In4As3P in P-43m, (100) surface | an ML model of the study of adsorption in HSE06+D4 (starting from r2SCAN+rVV10's structures) | adsorption energy of O by HSE06+D4 0.65 eV
Sr12As6N(10-10) slab in R-3 | ML-r2SCAN | adsorption energy of H2O by r2SCAN -1.14 eV
TiAu3 in P63/mmc, (0001) surface | ML-RPBE | adsorption energy of OOH by RPBE 2.71 eV
LaNiSi(210) slab in Pnma | ML-r2SCAN | adsorption energy of O by r2SCAN -2.06 eV
CeAuAl3(112) slab in I4mm | an ML model of the study of adsorption in HSE06+D4 (starting from r2SCAN's structures) | adsorption energy of F by HSE06+D4 -2.14 eV
Pd8BaAs2(51-1) slab in C2/m | an ML model of the study of adsorption in HSE06 (starting from r2SCAN+rVV10's structures) | adsorption energy of S by HSE06 -1.58 eV
Au2CdSn(110) slab in Pm | an ML model of the study of adsorption in HSE06+D4 (starting from r2SCAN+rVV10's structures) | adsorption energy of CO by HSE06+D4 -0.24 eV
AgCuBe2(110) slab in Fm-3m | ML-RPBE | adsorption energy of H by RPBE -0.23 eV